## C10H12BrNO2 (P2_1)
ML-r2SCAN+rVV10 results
effective mass of holes: 8.4 m0

## K2HgMg2S4 (C2/m)
ML-DFT-r2SCAN results
effective mass of holes: 1.35 m0

## YBeSiBO6 (P-1)
ML-DFT-r2SCAN results
effective mass of holes: 5.2 m0

## CaAu2F12 (P-4m2)
ML-r2SCAN+rVV10 results
effective mass of holes: 4.9 m0